The following values are all machine-learning estimates of the named functional's results, rather than calculations or measurements. Some random noise has been added.

If you need the binding energy (positive if they attract) (between neutral defects) for H on Ge's site next to interstitial S in zinc-blende SiGe (F-43m, an ordered alloy), ML-estimated HSE06 hybrid DFT gives about 3.5 eV.
Property: cumulative binding energy; system: a vacancy with one Sn and two As on neighbouring lattice sites in Si (elemental silicon) (remark: all defects neutral); ML-estimated HSE06 hybrid DFT value: 4.5 eV.
Using ML-estimated HSE06 hybrid DFT, we find that the pair binding energy for neutral defects (isolated defects minus complex) for Ca on Si's site next to Sr on Si's site in diamond cubic Si (Fd-3m) is 2.5 eV.
For vanadium on Ge's site next to interstitial Ru in diamond-cubic Ge (Fd-3m), ML-estimated HSE06 hybrid DFT gives the association energy (positive means attraction) for neutral pair from neutral constituents as 1.5 eV.
For the N_Ge-H_Si complex in zinc-blende SiGe (#216, chemically ordered alloy), the binding energy (positive if they attract) (between neutral defects) expected from ML-estimated HSE06 hybrid DFT is 2.4 eV.
The table lists the ML-estimated HSE06 hybrid DFT sequential binding energy (energy with which the preformed neutral cluster holds one further neutral interstitial) for fluorine at an interstitial site added to a vacancy whose nearest neighbours include three Ga in diamond cubic Si (Fd-3m) as about 2.95 eV.
In the ML-estimated HSE06 hybrid DFT description of the Re–Sb complex (ReSi–SbSi) in Si-I, the pairing energy (positive if bound) for neutral pair from neutral constituents is 1.17 eV.
Estimated pair binding energy for neutral pair from neutral constituents (> 0 is attractive) for a C–Sn defect pair (Cᵢ–Sn_Si) in zinc-blende SiGe (F-43m, ordered alloy structure) (ML-estimated HSE06 hybrid DFT): about 0.5 eV.
